# Values estimated by a neural network for known or invented materials

crystal & symmetry & method & below-gap reflectance \\
\hline
In$_2$FeAsSe$_3$ & Cm, No. 8 & ML-HSE & 0.237 \\
MgMnSi$_2$O$_6$ & C2/c, No. 15 & ML-r2SCAN+U and HSE06 & 0.0633 \\
CuGd$_2$IrO$_6$ & P2$_1$/c, No. 14 & ML-r2SCAN and HSE06 & 0.177 \\
BaSi(BO$_3$)$_2$ & P-1, No. 2 & ML-HSE & 0.0614 \\
Y2Te2Se & R-3m & ML-HSE & 0.206 \\
Cd$_4$Te$_2$SeO & I-42m, No. 121 & ML-HSE & 0.200 \\
SrNi$_2$P$_2$O$_8$ & I4$_1$cd, No. 110 & ML-HSE & 0.074 \\
K2PtSe2 & Immm & ML-HSE & 0.154 \\
BaCaS2 & I41/amd & ML-r²SCAN & 0.130 \\
NaS2O7 & P-1 & ML-r2SCAN and HSE06 & 0.0373 \\
Ca$_4$SrS$_5$ & C2/m, No. 12 & ML-r²SCAN & 0.130 \\
CaICl & Pnma, No. 62 & ML-r2SCAN and r2SCAN+rVV10 & 0.085 \\
B2S3 & C2 & ML-r²SCAN & 0.163 \\
Ra3ZnTiWO9 & P63mc & ML-HSE & 0.120 \\
BaAu$_2$SiSeS$_3$ & P1, No. 1 & ML-HSE & 0.170 \\
Sr$_6$TeSe$_2$O$_3$ & P2$_1$/c, No. 14 & ML-r2SCAN and r2SCAN+rVV10 & 0.130 \\